Estimated by a model fitted to DFT

With surrogate HSE, we obtain for a defect pair of F at the O position and a vanadium interstitial in monoclinic hafnium oxide (remark: shallow levels aren't counted) an E_CBM - E(0/-1) of 0.58 eV. With ML-estimated HSE06, we obtain for Hf substituting for Al directly beside the N_i defect in α-Al2O3 (remark: shallow levels aren't counted) a transition level below conduction band (-1/-2) of 0.49 eV.